Neural-network predictions for real and hypothetical materials (not simulated directly):

1. amorphous silicon aluminum oxynitride (Al/(Si+Al) = 0.35, N/(N+O) = 0.4): an ML model of a learned potential density 2.76 g/cm³
2. amorphous Sr$_{0.48}$Si$_{0.33}$Al$_{0.12}$Ti$_{0.07}$O$_{1.46}$: an ML model of a learned potential density 3.63 g/cm³